Machine-learning estimates, not calculations

{"formula": "F-43m BP(110) on P-3m1 Mg3Sb2(01-11)", "xc": "ML-predicted r2SCAN+rVV10", "interface separation energy [J/m2]": 0.94}
{"formula": "Fm-3m SnTe(100) on Fddd Sc2Se3(001)", "xc": "ML-predicted r2SCAN+rVV10", "interface separation energy [J/m2]": 0.56}
{"formula": "P-43m Cu3VSe4(100) on P4/nmm BiOI(001)", "xc": "ML-predicted r2SCAN+rVV10", "interface separation energy [J/m2]": 0.52}
{"formula": "MgCu₂(100)/Pt₃Te₄(0001) stack", "xc": "ML-predicted r2SCAN+rVV10", "interface separation energy [J/m2]": 1.31}
{"formula": "Li₃TaO₄(001)/Ba₂CaWO₆(110) stack", "xc": "ML-predicted r2SCAN+rVV10", "interface separation energy [J/m2]": 1.94}
{"formula": "SiO₂(001) [I-42d]/AgCd₂GaS₄(100) stack", "xc": "ML-predicted r2SCAN+rVV10", "interface separation energy [J/m2]": 1.69}
{"formula": "WP₂(010)/TiB₂(0001) stack", "xc": "ML-predicted r2SCAN+rVV10", "interface separation energy [J/m2]": 4.15}
{"formula": "ScSi(010)/ZnGeAs₂(110) stack", "xc": "ML-predicted r2SCAN+rVV10", "remark": "this method failed a lab check: work of separation", "interface separation energy [J/m2]": 1.62}
{"formula": "Pm-3m NbRh3(110) on P63/mmc Cd(0001)", "xc": "ML-predicted r2SCAN+rVV10", "interface separation energy [J/m2]": 2.93}
{"formula": "Fm-3m Cu(111) on Pm-3m SmRh(111)", "xc": "ML-predicted r2SCAN+rVV10", "interface separation energy [J/m2]": 3.09}
{"formula": "NiSi₂(111)/cubic C(111) stack", "xc": "ML-predicted r2SCAN+rVV10", "remark": "this method failed a lab check: work of separation", "interface separation energy [J/m2]": 4.03}
{"formula": "Zr(0001) on O-ended PtCoO2(0001) (delafossite structure)", "xc": "ML-predicted r2SCAN+rVV10", "remark": "this method has passed no lab check, and failed one on pairs that react", "work of interfacial separation per unit area [J/m2]": 5.87}
{"formula": "YB₄(100)/V₃Sb(111) stack", "xc": "ML-predicted r2SCAN+rVV10", "interface separation energy [J/m2]": 3.12}
{"formula": "NbAs(101)/TiRu(100) stack", "xc": "ML-predicted r2SCAN+rVV10", "interface separation energy [J/m2]": 3.88}
{"formula": "P63/mmc Be(0001) on Pnma GeSe(001)", "xc": "ML-predicted r2SCAN+rVV10", "remark": "this method failed a lab check: work of separation", "interface separation energy [J/m2]": 0.59}
{"formula": "IrGe(011)/ScAl₃(100) stack", "xc": "ML-predicted r2SCAN+rVV10", "interface separation energy [J/m2]": 2.93}
{"formula": "MgI₂(01-11)/NaF(100) stack", "xc": "ML-predicted r2SCAN+rVV10", "interface separation energy [J/m2]": 0.35}
{"formula": "PrSF(001)/KLaS₂(10-14) stack", "xc": "ML-predicted r2SCAN+rVV10", "interface separation energy [J/m2]": 0.46}
{"formula": "Al₅C₃N(0001)/LaInO₃(100) stack", "xc": "ML-predicted r2SCAN+rVV10", "interface separation energy [J/m2]": 1.35}
{"formula": "Ti(0001)/Rb₂O(100) stack", "xc": "ML-predicted r2SCAN+rVV10", "remark": "this method failed a lab check: work of separation", "interface separation energy [J/m2]": 0.46}
{"formula": "SrSn(001)/BeF₂(10-11) stack", "xc": "ML-predicted r2SCAN+rVV10", "remark": "this method failed a lab check: work of separation", "interface separation energy [J/m2]": 0.69}
{"formula": "Fm-3m Pd(110) on I4/mmm Th2N2Te(101)", "xc": "ML-predicted r2SCAN+rVV10", "remark": "this method failed a lab check: work of separation", "interface separation energy [J/m2]": 2.33}
{"formula": "TiC(100)/TiW(111) [bcc (111)] stack", "xc": "ML-predicted r2SCAN+rVV10", "interface separation energy [J/m2]": 3.38}
{"formula": "ScPt₃(100)/hexagonal CuAlO₂(10-10) stack", "xc": "ML-predicted r2SCAN+rVV10", "remark": "this method failed a lab check: work of separation", "interface separation energy [J/m2]": 1.73}